Estimated by a model fitted to DFT

Q: What does ML-predicted HSE06 give for Hf on Al's site next to P on O's site in theta-Al2O3 (C2/m)?
A: The pair binding energy for Hf$_{\mathrm{Al}}^{0}$ + P$_{\mathrm{O}}^{-1}$ → (Hf$_{\mathrm{Al}}$–P$_{\mathrm{O}}$)$^{-1}$ (isolated defects minus complex) is 0.58 eV.

Q: What does ML-estimated HSE06 give for the arsenic-niobium pair (AsP–NbIn) in zinc-blende InP?
A: The pair binding energy for As$_{\mathrm{P}}^{0}$ + Nb$_{\mathrm{In}}^{+2}$ → (As$_{\mathrm{P}}$–Nb$_{\mathrm{In}}$)$^{+2}$ (isolated defects minus complex) is 0.07 eV.